Predictions of a model fitted to DFT for known or invented materials (not first-principles results).

V2NiS6(11-2) (space group C2/c) / ML-r2SCAN / E_ads(O) from r2SCAN 1.44 eV
amorphous Ta72Al14Si8Hf6 oxide / ML-r²SCAN+rVV10 (remark: a learned potential made the glass) / formation energy relative to the pure elements -3.07 eV atom⁻¹
amorphous Si32.2B7.1O32.2N28.5 / ML-r²SCAN+rVV10 (remark: a learned potential made the glass) / mass per unit volume 2.54 g/cm^3
Pd2ScO4 (space group I41/a) / ML-r2SCAN / formation enthalpy -1.72 eV atom⁻¹
As (space group Cmce), dilute Ag solute / ML-r²SCAN+rVV10 / solution energy relative to the elemental solute 0.98 eV
NiAl(110)–monolayer MoSi2N4 interface / ML-r²SCAN+rVV10 with HSE06 band edges (remark: this method failed a lab check) / Schottky barrier to the conduction band 1.02 eV
Sc3GeSe2 (space group C2/c) / ML-r2SCAN / ρ(300 K) 20.7 uOhm cm
Ba2MnF7 (space group P21) / ML-r²SCAN+U / effective mass of electrons 20.9 mₑ
Mn3La10 (space group P63/mmc), neutral Mn vacancy, Mn-rich / ML-r2SCAN / formation energy 0.61 eV
amorphous Al22.99Hf7.66Sc6.9Si0.77O61.69 / ML-r²SCAN+rVV10 (remark: a learned potential made the glass) / formation energy relative to the pure elements -3.44 eV atom⁻¹
Cr2BeS4 (space group Fd-3m) / ML-r2SCAN (remark: without LO-TO splitting) / highest phonon wavenumber at q = 0 (without LO–TO splitting) 492 cm-1
I41/amd HfSiO4(101) on P63mc AlN(0001)A, fit 3 / ML-r²SCAN+rVV10 (remark: this method failed a lab check) / separation work 3.13 J/m2
Cs6Na9Nd5Bi5 (space group P42/mcm) / ML-r2SCAN / plasma frequency 1.53 eV
K(110) on GaPO4(01−12) (berlinite structure) / ML-r²SCAN+rVV10 with HSE06 band edges / Schottky barrier to the conduction band 1.63 eV
Zn impurity in Ag at T = 500 K / ML-r2SCAN / grain-boundary segregation free energy ΔG_seg -0.14 eV
Bi12Rh3Ti(11-20) (space group R-3) / ML-r²SCAN+rVV10 / WF 4.20 eV